Surrogate-model predictions

ML-HSE06 predicts that the complex formed by the oxygen interstitial and a nickel atom occupying a gallium lattice site in zinc-blende gallium antimonide has a complex binding energy for Ni_Ga[1-] + O_i[0] -> (Ni_Ga–O_i)[1-] (positive means attraction) of 0.16 eV.
ML-predicted HSE06 predicts that the complex formed by a zinc atom occupying a molybdenum lattice site and a chlorine atom occupying a sulfur lattice site in 2H-molybdenum disulfide (#194) has a complex binding energy for E_F = E_v + E_g/2 (positive means attraction) of 1.59 eV.
ML-HSE06 gives Si on C's site next to Ti on C's site in C (Fd-3m) a complex binding energy for Si_C[0] + Ti_C[1+] -> (Si_C–Ti_C)[1+] (positive means attraction) of -0.4 eV.
ML-estimated HSE06 gives the complex formed by the fluorine interstitial and a silicon atom occupying a boron lattice site in c-boron nitride a complex binding energy for Si_B[1+] + F_i[1-] -> (Si_B–F_i)[0] (positive means attraction) of 1.28 eV.
surrogate HSE06 predicts that the complex formed by the oxygen interstitial and the nitrogen self-interstitial in wurtzite gallium nitride (#186) has a complex binding energy for N_i[1+] + O_i[1+] -> (N_i–O_i)[2+] (positive means attraction) of 1.42 eV.
ML-estimated HSE06 gives N on O's site next to interstitial F in HfZrO4 (Pc) (an ordered alloy) a complex binding energy for N_O[3+] + F_i[0] -> (N_O–F_i)[3+] (positive means attraction) of 1.87 eV.
ML-HSE06 gives the complex formed by a hafnium atom occupying an aluminum lattice site and a beryllium atom occupying an aluminum lattice site in alpha-alumina a complex binding energy for Be_Al[1-] + Hf_Al[0] -> (Be_Al–Hf_Al)[1-] (positive means attraction) of 0.4 eV.
ML-HSE06 gives C on O's site next to Sn on Hf's site in HfO2 (Pca21) a complex binding energy for C_O[6+] + Sn_Hf[0] -> (C_O–Sn_Hf)[6+] (positive means attraction) of -0.14 eV.
estimated HSE06 gives the complex formed by antisite zinc on the gallium sublattice and a barium atom occupying a zinc lattice site in monoclinic IGZO (#10) (ordered alloy) a complex binding energy for Ba_Zn[1+] + Zn_Ga[0] -> (Ba_Zn–Zn_Ga)[1+] (positive means attraction) of 0.43 eV.
ML-estimated HSE06 gives interstitial Co next to interstitial Cr in bixbyite In2O3 (Ia-3) a complex binding energy for Co_i[1+] + Cr_i[1+] -> (Co_i–Cr_i)[2+] (positive means attraction) of -0.03 eV.
ML-HSE06 predicts that the complex formed by a gallium atom occupying an aluminum lattice site and a chlorine atom occupying a nitrogen lattice site in wurtzite aluminum nitride (#186) has a complex binding energy for Cl_N[0] + Ga_Al[0] -> (Cl_N–Ga_Al)[0] (positive means attraction) of 0.67 eV.
estimated HSE06 predicts that the complex formed by a carbon atom occupying a lanthanum lattice site and a silver atom occupying an aluminum lattice site in rhombohedral lanthanum aluminate (#167) has a complex binding energy for Ag_Al[1-] + C_La[1+] -> (Ag_Al–C_La)[0] (positive means attraction) of 1.28 eV.
ML-predicted HSE06 predicts that the complex formed by a titanium atom occupying a cadmium lattice site and an oxygen atom occupying a tellurium lattice site in zinc-blende cadmium telluride (#216) has a complex binding energy for O_Te[0] + Ti_Cd[0] -> (O_Te–Ti_Cd)[0] (positive means attraction) of 0.31 eV.
ML-estimated HSE06 predicts that the complex formed by a strontium atom occupying a zirconium lattice site and a lithium atom occupying a zirconium lattice site in monoclinic zirconia has a complex binding energy for Li_Zr[1-] + Sr_Zr[0] -> (Li_Zr–Sr_Zr)[1-] (positive means attraction) of 1.68 eV.
estimated HSE06 gives Pt on C's site next to interstitial Li in 3C-SiC (F-43m) a complex binding energy for Pt_C[1+] + Li_i[1+] -> (Pt_C–Li_i)[2+] (positive means attraction) of 0.12 eV.
ML-HSE06 gives the complex formed by a nitrogen atom occupying a germanium lattice site and a manganese atom occupying a silicon lattice site in zinc-blende GeSi (#216) (ordered alloy) a complex binding energy for Mn_Si[1-] + N_Ge[1-] -> (Mn_Si–N_Ge)[2-] (positive means attraction) of 0.97 eV.